Estimated by a model fitted to DFT

At the ML-predicted r2SCAN+rVV10 level, fcc Cu(111) on top of cubic ThN(110) shows a work of interfacial separation of 2.28 J/m². According to ML-predicted r2SCAN+rVV10, tetragonal NbPd3(001) on top of monoclinic TaON(111) (remark: this method failed a lab check: work of separation) has a work of interfacial separation of 2.82 J/m². At the ML-predicted r2SCAN+rVV10 level, δ-NbN(100) on top of B2 TiRe(100) shows a work of interfacial separation of 6.7 J/m². According to ML-predicted r2SCAN+rVV10, trigonal Ho2O2Se(01-11) on top of rhombohedral RbNdS2(10-14) has a work of interfacial separation of 0.61 J/m². At the ML-predicted r2SCAN+rVV10 level, Zn(0001) on Al2O3(01−12) (corundum structure) (remark: this method failed a lab check: a work of adhesion's change between two substrates) shows a work of separation (WoS) of 0.68 J/m². According to ML-predicted r2SCAN+rVV10, a film of Ca(111) on ReB2(10−10) (rhenium diboride structure) (remark: this method has passed no lab check, and failed one on pairs that react) has a work of separation (WoS) of 2.9 J/m². According to ML-predicted r2SCAN+rVV10, P63/mmc Mo2GaC(0001) on Fm-3m Rh(111) has a work of interfacial separation of 5.84 J/m². According to ML-predicted r2SCAN+rVV10, tetragonal Hf3Ge2(110) on top of TiSi2(010) [Cmcm] has a work of interfacial separation of 3.62 J/m². At the ML-predicted r2SCAN+rVV10 level, cubic YH2(110) on top of cubic PtSn2(110) shows a work of interfacial separation of 1.6 J/m². At the ML-predicted r2SCAN+rVV10 level, cubic YZn(100) on top of CsCl-type LiTl(100) shows a work of interfacial separation of 2.48 J/m². At the ML-predicted r2SCAN+rVV10 level, AlB2-type YSi2(10-11) on top of rock-salt NaI(110) (remark: this method failed a lab check: work of separation) shows a work of interfacial separation of 0.36 J/m². According to ML-predicted r2SCAN+rVV10, rock-salt HoN(100) on top of monoclinic Y2SiO5(20-1) has a work of interfacial separation of 1.02 J/m². At the ML-predicted r2SCAN+rVV10 level, Fm-3m NbC(100) on Pnnm CaBr2(010) (remark: this method failed a lab check: work of separation) shows a work of interfacial separation of 0.36 J/m². According to ML-predicted r2SCAN+rVV10, rhombohedral LaCuO2(01-12) on top of orthorhombic BaNb2O6(001) has a work of interfacial separation of 1.95 J/m². At the ML-predicted r2SCAN+rVV10 level, hexagonal YGa2(0001) on top of orthorhombic InS(101) (remark: this method failed a lab check: work of separation) shows a work of interfacial separation of 2.46 J/m². According to ML-predicted r2SCAN+rVV10, Pnma BiCuS2(001) on P21/c TaON(111) has a work of interfacial separation of 0.77 J/m².